Surrogate-model predictions

* LaYO₃(001) on a TiS₃(001) substrate: ML-estimated r²SCAN+rVV10 work of separation 0.61 J/m²
* Sr(001) on NiSi(111): ML-estimated r²SCAN+rVV10 (remark: this method has passed no lab check, and failed one on pairs that react) work of separation 1.88 J/m²
* I4/mmm MoSi2(001) on Fm-3m Cu(111): ML-estimated r²SCAN+rVV10 work of separation 3.39 J/m²
* Ir(001) on Al-terminated AlB₂(0001): ML-estimated r²SCAN+rVV10 (remark: this method has passed no lab check, and failed one on pairs that react) work of separation 6.18 J/m²
* CoAl(110) on MgF2(101) (rutile structure): ML-estimated r²SCAN+rVV10 (remark: this method failed a lab check: a work of adhesion's change between two substrates) work of separation 0.6 J/m²
* Cr₂AlC(0001) on a CdAs₂(110) substrate: ML-estimated r²SCAN+rVV10 (remark: this method failed a lab check: work of separation) work of separation 3.01 J/m²
* Pnma IrSi(010) on P6/mmm VB2(10-11): ML-estimated r²SCAN+rVV10 work of separation 3.26 J/m²
* CaTi₂O₄(001) on a ZnO₂H₂(001) substrate: ML-estimated r²SCAN+rVV10 (remark: this method failed a lab check: work of separation) work of separation 1.7 J/m²